LiTaO2 [#194] by ML-r2SCAN+rVV10, quasi-harmonic to first order -> average linear CTE at 300 K (r2SCAN) 10.5 10⁻⁶/K
MgGe2Se5 [#12] by ML-r2SCAN -> electron effective mass m* 0.34 m₀
interface between Y3Ge5 and β-Ga2O3(-201) by ML-r2SCAN with HSE06 band edges (remark: this method failed a lab check) -> n-type Schottky barrier -0.17 eV
Gd4ON3(0001) slab [#156] by ML-r2SCAN -> surface formation energy 1.01 J m-2
Fe5Co2Pd5 [#123] by ML-r2SCAN (remark: without LO-TO splitting) -> ω_max(Γ) 276 cm^-1
Ti3Pd2Cu [#65] by ML-PBEsol -> B0 166 GPa
Al0.6875Ga0.3125Sb/In0.1875Al0.8125As0.4375Sb0.5625 interface grown on AlAs0.55Sb0.45(001) by ML-HSE06+SOC (remark: this method failed a lab check) -> conduction band offset of In0.1875Al0.8125As0.4375Sb0.5625 with respect to Al0.6875Ga0.3125Sb 0.01 eV
cubic Ca(110) deposited on rhombohedral BiAlO3(11-20) by ML-r2SCAN+rVV10 with HSE06 band edges (remark: this method failed a lab check) -> n-type Schottky barrier 0.52 eV
Li3Sr2US6 [C2/m] by ML-r2SCAN -> G 24.3 GPa
largely disordered Ca3Mo electrode on a-HfSiO4 by ML-r2SCAN (remark: a learned potential made the glass; this method failed a lab check) -> effective work function of the metal on the dielectric 3.60 eV
interface between PtGa2 and Si(100), with Al segregation by ML-r2SCAN -> interface energy 0.68 J m-2
NaSm2ZrON3 [#160] by ML-r2SCAN+rVV10 -> B0 134 GPa
TiRh3Zn2 [#164] by ML-PBEsol -> estimated band gap 0.00 eV
La2Ti3RuAuN2(001) slab [#10] by ML-r2SCAN -> WF 2.23 eV
crystalline Pd3Ti electrode on a-Al2O3 by ML-r2SCAN (remark: a learned potential made the glass; this method failed a lab check) -> effective work function of the metal on the dielectric 4.51 eV
Ca-terminated orthorhombic perovskite-type CaZrO3(010) with a Li(110) overlayer by ML-r2SCAN+rVV10 with HSE06 band edges -> n-type Schottky barrier 1.04 eV
ZnO/Al0.3125Ga0.6875N interface grown on In0.125Ga0.875N(0001) by ML-HSE06+SOC (remark: this method failed a lab check) -> conduction band offset of Al0.3125Ga0.6875N with respect to ZnO 0.66 eV
Ag3RhH8 [#99] by ML-r2SCAN+rVV10 -> estimated band gap 0.00 eV
NaBaMoN3 [C2/c] by ML-r2SCAN+rVV10 -> formation energy -0.89 eV/atom
Fe(110)/1L-BiOCl junction by ML-r2SCAN+rVV10 with HSE06 band edges (remark: this method failed a lab check) -> n-type Schottky barrier -0.40 eV
LuIrPtSi2 [P4/nmm], (103) surface by ML-r2SCAN -> surface formation energy 1.73 J m-2
KSrInMoO6 [#216] by ML-r2SCAN (remark: without LO-TO splitting) -> ω_max(Γ) 860 cm^-1
SrScO2F [#123] by ML-HSE06 -> electronic contribution to the dielectric constant 3.37
LaAl3Te6 [#97], Te monovacancy by ML-r2SCAN+rVV10 with HSE06 band edges (remark: further charges may be stable) -> (+/0) level relative to the valence band maximum 0.92 eV
MoPt5Si [#216] by ML-r2SCAN -> G 80 GPa
Cs2U3RuS12 [#166] by ML-r2SCAN -> electron effective mass m* 7.8 m₀
β-Al0.5Ga1.5O3/β-Al1.25Ga0.75O3 interface grown on β-Ga2O3(−201) by an ML model of a dielectric-dependent hybrid+SOC (remark: this method failed a lab check) -> conduction band offset of β-Al1.25Ga0.75O3 with respect to β-Al0.5Ga1.5O3 0.69 eV
amorphous Sb25Ge8Se42S25 by ML-r2SCAN+D3 (remark: a learned potential made the glass) -> estimated bandgap without tail states 1.59 eV
melt-quenched amorphous Sb50S35Se15 by ML-r2SCAN+rVV10 (remark: a learned potential made the glass) -> density (d) 4.78 g/cm3
melt-quenched amorphous SrO-HfO2-WO3 (molar ratio 48:37:15) by ML-r2SCAN+rVV10 (remark: a learned potential made the glass) -> density (d) 6.44 g/cm3
rock salt-type KBr(001) with a V(110) overlayer by ML-r2SCAN+rVV10 with HSE06 band edges -> n-type Schottky barrier 1.10 eV
monolayer phosphorene on Cd(0001) by ML-r2SCAN+rVV10 with HSE06 band edges (remark: this method failed a lab check) -> n-type Schottky barrier 0.28 eV